Surrogate-model predictions

ML-predicted HSE run on HfO2 (space group Pca21), As on O's site next to Si on Hf's site (remark: shallow levels aren't counted) finished: (1−/3−) thermodynamic transition level above the valence band edge = 5.48 eV
ML-HSE run on 4H-SiC (space group P63mc), H on Si's site next to In on C's site finished: pair binding energy (H_{Si}[1−] + In_{C}[1−] → (H_{Si}-In_{C})[2−], energy released on pairing) = 2.97 eV